trigonal Ca2La2NSe2Si in P321 by ML-r2SCAN+rVV10 → unscreened plasma energy (minimum over polarisation directions) 0.92 eV
tetragonal AuMg2Ni in P4/mmm by ML-DFT-r2SCAN → unscreened plasma energy (minimum over polarisation directions) 6.33 eV
monoclinic Au2CoLa8 in C2/m by ML-DFT-r2SCAN → unscreened plasma energy (minimum over polarisation directions) 2.04 eV
monoclinic N6Sc3Sn2Zr in C2/m by ML-DFT-r2SCAN → unscreened plasma energy (minimum over polarisation directions) 2.08 eV